Machine-learning estimates, not calculations

ML-HSE run on AlN, Fe(Al)-Fe(i) finished: complex binding energy ((Fe(Al)-Fe(i))^- from Fe(Al)^- + Fe(i)^0, energy cost of separating the pair) = 0.75 eV
ML-r²SCAN run on monoclinic HfO2, Cr(i) diffusion, +1 charge state finished: migration barrier = 2.92 eV
estimated HSE run on α-quartz SiO2 (P3221), Ca(Si)-Fe(i) (remark: shallow levels aren't counted) finished: (2+/+) charge transition level above the VBM = 0.63 eV
estimated r²SCAN run on Ge, migration of the I(Ge)–V(Ge) pair, -1 charge state finished: migration barrier = 1.45 eV